Estimated by a model fitted to DFT

{"formula": "orthorhombic YGe (111) with a TiSi2 (010) [Cmcm] overlayer", "xc": "ML-predicted r2SCAN+rVV10", "work of separation [J/m²]": 2.5}
{"formula": "orthorhombic ZrSi (111) with a hexagonal Nd (0001) overlayer", "xc": "ML-predicted r2SCAN+rVV10", "work of separation [J/m²]": 2.5}
{"formula": "P6/mmm TaB2(10-11) on P6/mmm YSi2(10-10)", "xc": "ML-predicted r2SCAN+rVV10", "work of separation [J/m²]": 2}
{"formula": "orthorhombic Ca2Si (100) with a pyrite-type PdSb2 (100) overlayer", "xc": "ML-predicted r2SCAN+rVV10", "remark": "this method failed a lab check: work of separation", "work of separation [J/m²]": 1.4}
{"formula": "hexagonal MnAs (10-10) with a fcc Cu (110) overlayer", "xc": "ML-predicted r2SCAN+rVV10", "work of separation [J/m²]": 2.1}
{"formula": "cubic SrTl (110) with an orthorhombic SrRuO3 (010) overlayer", "xc": "ML-predicted r2SCAN+rVV10", "work of separation [J/m²]": 2.2}
{"formula": "Pt(001) on TaSi2(11−21) (C40 structure)", "xc": "ML-predicted r2SCAN+rVV10", "remark": "this method has passed no lab check, and failed one on pairs that react", "work of separation [J/m²]": 4.8}
{"formula": "fcc Pt (110) with an orthorhombic SrNbO3 (010) overlayer", "xc": "ML-predicted r2SCAN+rVV10", "work of separation [J/m²]": 3.1}
{"formula": "anti-ThCr2Si2-type La2BiO2 (101) with a bcc V (100) overlayer", "xc": "ML-predicted r2SCAN+rVV10", "work of separation [J/m²]": 2.2}
{"formula": "hexagonal Sc2O2S (0001) with a fcc Ag (110) overlayer", "xc": "ML-predicted r2SCAN+rVV10", "remark": "this method failed a lab check: work of separation", "work of separation [J/m²]": 0.7}
{"formula": "hexagonal WB2 (0001) with a cubic LaH2 (111) overlayer", "xc": "ML-predicted r2SCAN+rVV10", "work of separation [J/m²]": 2.8}
{"formula": "cubic BaTe (100) with a cubic BAs (111)A overlayer", "xc": "ML-predicted r2SCAN+rVV10", "work of separation [J/m²]": 0.5}
{"formula": "tetragonal CuMnAs (100) with a monoclinic Co2Al9 (001) overlayer", "xc": "ML-predicted r2SCAN+rVV10", "work of separation [J/m²]": 2.4}
{"formula": "B27-TiB (210) with a cubic ZrRu (110) overlayer", "xc": "ML-predicted r2SCAN+rVV10", "work of separation [J/m²]": 3.9}
{"formula": "chalcopyrite CuBS2 (101) with a cubic BaS (100) overlayer", "xc": "ML-predicted r2SCAN+rVV10", "work of separation [J/m²]": 1}
{"formula": "P63/mmc Ti(10-11) on P63/mmc BN(0001)", "xc": "ML-predicted r2SCAN+rVV10", "remark": "this method failed a lab check: work of separation", "work of separation [J/m²]": 1}